Estimates, from a fitted model

# ML-estimated dielectric constant; ML-estimated bulk modulus B [GPa]; ML-estimated band gap [eV]
SmMoHO5 is 12.5 76 3.5
PbTi2BaO6 is 327 101 3.4
SnCl4 (tin tetrachloride) is 4.53 8.1 4.6
Nb3Nd3Ba2O14 is 43.6 111 3.9
RbSrF3 (rubidium strontium fluoride) is 7.1 42.7 10.3
MnHfNa2O4 is 12.7 112 3.5
ScClO is 9.4 42.5 5.7
Ba1.9Pb0.1YNbCe0.016O6.032 is 53 143 3.5
CrCs2F5 is 5.7 23.3 4.0
BaO6SeSn is 9.4 85 4.1
Zr3Y2N6 is 46.7 178 1.9
GaPrBaO4 is 19.2 114 4.7
ZnMnPr2O6 is 22.5 166 2.0
ZnMnLa2O6 is 24.3 159 2.0
PbCr0.85Te0.15O4 is 23.4 52 2.3
Sr3K2P4O14 is 7.6 52 7.0
FeCu2F6 (P42/mnm) is 7.1 61 2.7
Ba2CoSe2O7 is 10.3 56 3.4
CaNiC2O6 is 7.5 104 4.5
BaSe4O9 is 12.2 31.5 4.3